According to ML-r2SCAN+rVV10, P-3m1 PtSe2(0001) on Cmc21 Bi2SiO5(100) (remark: this method failed a lab check) has a work of separation of 0.35 J/m².
According to ML-r2SCAN+rVV10 with HSE06 band edges, ZrTe$_{2}$(0001) on BAs(110) (remark: this method failed a lab check) has an electron barrier of 1.32 eV.
At the ML-r2SCAN level, a-Co-Ni-B-Ta (36 at.% Ni, 18 at.% B and 4 at.% Ta, balance Co) (remark: a learned potential made the glass) shows a formation energy of -0.01 eV/atom.
According to ML-r2SCAN, the (001) surface of Co$_{3}$Ga$_{2}$Sn (space group No. 129) has a work function of 4.53 eV.